# Predictions of a model fitted to DFT

According to ML-r²SCAN+rVV10, a neutral Te vacancy defect (v_Te) in LiBa₂BiTe (space group P6₃/mmc, #194) (Te-rich regime) has a formation energy of 4.62 eV.
According to ML-DFT-r2SCAN, a neutral Ni vacancy defect (v_Ni) in Na₃Cd₆Ga₃Ni₂Ge (space group Cmmm, #65) (Ni-rich regime) has a formation energy of 0.88 eV.
At the ML-DFT-r2SCAN level, a neutral Pb vacancy in Zr3Cu4Pb2 (space group P-62m) (Pb-rich) shows a formation energy of 2.24 eV.
At the ML-DFT-r2SCAN level, a neutral Li vacancy in AgLiCdSiSe4 (space group I-4) (Li-rich) shows a formation energy of 2.78 eV.
According to ML-DFT-r2SCAN, a neutral Ge vacancy defect (v_Ge) in Ba₃Ni₄Ge₄ (space group Immm, #71) (Ge-rich regime) has a formation energy of 1.88 eV.
According to ML-r²SCAN+rVV10, a neutral Sb vacancy defect (v_Sb) in Zr₅ZnSb₂ (space group Cmcm, #63) (Sb-rich regime) has a formation energy of 4.52 eV.
At the ML-DFT-r2SCAN level, a neutral Nb vacancy defect (v_Nb) in Nb₂₅Si₄Sn₆Ge₅ (space group P2₁/m, #11) (Nb-rich regime) shows a formation energy of 0.89 eV.
At the ML-DFT-r2SCAN level, a neutral Nb vacancy in NbN2 (space group P6222) (Nb-rich) shows a formation energy of 5.81 eV.